Machine-learning estimates, not calculations

Within estimated r2SCAN+rVV10, Nb2AlC(10-10) covered by 1T'-MoTe2(001) is found to have a work of separation of 0.9 J/m².